These calculated values have been blurred a little, so none is exact

monoclinic HfO2, 1NN complex of Y occupying one Hf site with one Ti atom in place of a host Hf atom by approximate HSE06 => 0/-1 charge-state transition energy above the VBM 0.39 eV